Ge2(AsO4)2(SO4) in Cc; ML-r2SCAN + SOC; conduction spin splitting 0 meV
Mo3Ni7Al2 in R-3m; ML-r2SCAN; interband ε2 (0.75 eV) 74
CdBeTe2 in Cm, at 300 K; ML-r2SCAN+rVV10; heat capacity weighted anharmonic linewidth percent of frequency 1.0
Pt7ScP2 in I4/mmm; ML-r2SCAN; plasmonic quality −ε1/ε2 at 633 nm 0.0
In6Au12Y in R-3m; ML-r2SCAN; reflectance (650 nm) 77 %
orthorhombic Pd2B(101)/B1 MgO(100) junction, coincidence cell 2; ML-r2SCAN+rVV10; interface dipole 1.5 eV
InFeIr2 in Fm-3m; ML-r2SCAN; states at the Fermi level 0.63 per eV per atom
ScNaO2 in R-3m; ML-r2SCAN; electron mass (in the ab plane) 0.9 m_e
amorphous Ta13Sn10Sb3Se74; ML-r2SCAN+rVV10 (remark: a learned potential made the glass); mean bond length 2.52 Å
Ga3NiTi4 in Cm; ML-r2SCAN; cohesive energy 4.5 eV/atom
FeGd2CBrN4 in P-1; ML-r2SCAN; largest atomic moment 7 μB
CoMnB2 in Pmc21; ML-r2SCAN; plasmonic quality −ε1/ε2 at 633 nm 0.0